# Values estimated by a neural network for known or invented materials (not first-principles results)

Calculations on Ni₃Ga₂Ge (No. 189) with ML-DFT (r2SCAN) (remark: without LO-TO splitting) yield a highest Γ-point phonon frequency of 311 cm-1.